{"formula": "Mg3Se2S", "sg": "Cc", "case": "F on Se's site", "xc": "ML-HSE06 hybrid DFT", "remark": "further charges may be stable", "transition level ε(0/+) measured from the VBM [eV]": 3.15}
{"formula": "La2O2(O2)", "sg": "C2/m", "case": "Cl on O's site", "xc": "ML-r²SCAN with HSE06 band edges", "remark": "further charges may be stable", "transition level ε(0/+) measured from the VBM [eV]": 1.98}
{"formula": "O3 Sr2 Zn1", "sg": "Pnma", "case": "fluorine atom occupying an oxygen lattice site", "xc": "ML-HSE06 hybrid DFT", "remark": "further charges may be stable", "transition level ε(0/+) measured from the VBM [eV]": 4.29}
{"formula": "Mo2 Ru1 Se4", "sg": "P-1", "case": "arsenic atom occupying a selenium lattice site", "xc": "ML-DD-RSH-CAM", "remark": "further charges may be stable", "transition level ε(0/+) measured from the VBM [eV]": 0.01}
{"formula": "Bi2 Ca1 S6 Zr1", "sg": "P-3m1", "case": "missing bismuth atom", "xc": "ML-r²SCAN+rVV10 with HSE06 band edges", "remark": "further charges may be stable", "transition level ε(0/+) measured from the VBM [eV]": 0.65}
{"formula": "WO2Cl2", "sg": "Pmc21", "case": "Se on Cl's site", "xc": "ML-HSE06 hybrid DFT", "remark": "further charges may be stable", "transition level ε(0/+) measured from the VBM [eV]": 2.14}
{"formula": "double perovskite Ba2InSbO6", "case": "tungsten atom occupying an antimony lattice site", "xc": "ML-HSE06 hybrid DFT", "remark": "further charges may be stable", "transition level ε(0/+) measured from the VBM [eV]": 2.65}
{"formula": "Cu2MoS4", "sg": "P-42m", "case": "Cl on S's site", "xc": "ML-HSE06 hybrid DFT", "remark": "further charges may be stable", "transition level ε(0/+) measured from the VBM [eV]": 0.91}
{"formula": "Tl2MgSiS4", "sg": "I-42m", "case": "Tl on Mg's site", "xc": "ML-r²SCAN with HSE06 band edges", "remark": "further charges may be stable", "transition level ε(0/+) measured from the VBM [eV]": 0.53}
{"formula": "Ag1 Ga1 Mg2 Se4", "sg": "I-42m", "case": "gallium-on-magnesium antisite defect", "xc": "ML-DD-RSH-CAM", "remark": "further charges may be stable", "transition level ε(0/+) measured from the VBM [eV]": 3.04}
{"formula": "Mg1 O5 Zn4", "sg": "P3m1", "case": "chlorine atom occupying an oxygen lattice site", "xc": "ML-HSE06 hybrid DFT", "remark": "further charges may be stable", "transition level ε(0/+) measured from the VBM [eV]": 2.68}
{"formula": "tetragonal double perovskite Sr2GaSbO6", "case": "interstitial hydrogen", "xc": "ML-HSE06 hybrid DFT", "remark": "further charges may be stable", "transition level ε(0/+) measured from the VBM [eV]": 3.23}
{"formula": "HfO2", "sg": "Pca21", "case": "Ta on Hf's site", "xc": "ML-r²SCAN with HSE06 band edges", "remark": "further charges may be stable", "transition level ε(0/+) measured from the VBM [eV]": 4.62}
{"formula": "Cs1 Ga9 Rb2", "sg": "I-4m2", "case": "barium atom occupying a cesium lattice site", "xc": "ML-HSE06 hybrid DFT", "remark": "further charges may be stable", "transition level ε(0/+) measured from the VBM [eV]": 0.53}
{"formula": "Hf1 O4 Ti1", "sg": "P2/c", "case": "missing titanium atom", "xc": "ML-r²SCAN with HSE06 band edges", "remark": "further charges may be stable", "transition level ε(0/+) measured from the VBM [eV]": 1.39}
{"formula": "Se2 Sn1", "sg": "P-3m1", "case": "interstitial hydrogen", "xc": "ML-r²SCAN+rVV10 with HSE06 band edges", "remark": "further charges may be stable", "transition level ε(0/+) measured from the VBM [eV]": 1.28}
{"formula": "Ga7AlO12", "sg": "P-1", "case": "S on O's site", "xc": "ML-r²SCAN with HSE06 band edges", "remark": "further charges may be stable", "transition level ε(0/+) measured from the VBM [eV]": 1.36}
{"formula": "RaCaSnS4", "sg": "C2", "case": "Ca on S's site", "xc": "ML-HSE06 hybrid DFT", "remark": "further charges may be stable", "transition level ε(0/+) measured from the VBM [eV]": 2.08}
{"formula": "Bi2O2Se", "sg": "C2/c", "case": "F on Se's site", "xc": "ML-DD-RSH-CAM", "remark": "further charges may be stable", "transition level ε(0/+) measured from the VBM [eV]": 1.73}
{"formula": "maricite-type AgMgVO4", "case": "nitrogen atom occupying an oxygen lattice site", "xc": "ML-r²SCAN with HSE06 band edges", "remark": "further charges may be stable", "transition level ε(0/+) measured from the VBM [eV]": 0.79}
{"formula": "As1 P1 Si1 Zn1", "sg": "I2_12_12_1", "case": "aluminum atom occupying a silicon lattice site", "xc": "ML-HSE06 hybrid DFT", "remark": "further charges may be stable", "transition level ε(0/+) measured from the VBM [eV]": 0.01}
{"formula": "Mg3 Mn2 N4", "sg": "Pnma", "case": "manganese-on-nitrogen antisite defect", "xc": "ML-DD-RSH-CAM", "remark": "further charges may be stable", "transition level ε(0/+) measured from the VBM [eV]": 0.95}
{"formula": "As2 Mg1 Sn1", "sg": "I-42d", "case": "silver atom occupying a magnesium lattice site", "xc": "ML-HSE06 hybrid DFT", "remark": "further charges may be stable", "transition level ε(0/+) measured from the VBM [eV]": 0.05}